# Values estimated by a neural network for materials that may not exist

1. Rh2TeO6 (P-31m): ML-DFT-HSE06 estimated band gap 1.98 eV
2. rubidium tantalate (RbTaO3) (Pbcm): ML-DFT-HSE06 estimated band gap 5.37 eV
3. Cs5CBr4 (P-1): ML-GW (G₀W₀@HSE06) estimated band gap 5.63 eV
4. Cr3Tl2Te6 (C2/m): ML-DFT-HSE06 estimated band gap 0.00 eV
5. Na4La3Ce2AgO12 (Pnma): ML-G0W0 with spin-orbit coupling estimated band gap 2.62 eV
6. Cs2LiInBr6 (Pna21): ML-G0W0 with spin-orbit coupling estimated band gap 4.82 eV
7. GeB2O4 (C2): ML-DFT-HSE06 estimated band gap 4.79 eV
8. Bi2Ge2S5 (P-3m1): ML-GW (G₀W₀@r2SCAN) estimated band gap 0.96 eV
9. Sn5InTe4 (I4/mmm): ML-DFT-HSE06 estimated band gap 0.00 eV
10. BaMoP2O8 (R3): ML-DFT-HSE06 estimated band gap 1.89 eV
11. C4H4CuIN2S (P-1): ML-DFT-HSE06 estimated band gap 2.54 eV
12. NaScSnO4 (P21/c): ML-DFT-HSE06 estimated band gap 4.72 eV
13. IrVMn2Y5Se8 (I4/mmm): ML-DFT-HSE06 estimated band gap 0.11 eV
14. ZnK4F6 (R-3c): ML-DFT-HSE06 estimated band gap 7.30 eV
15. SrPb2 (P-3m1): ML-DFT-HSE06 estimated band gap 0.00 eV
16. HfZrNiO6 (P42/mcm): ML-DFT-HSE06 estimated band gap 1.50 eV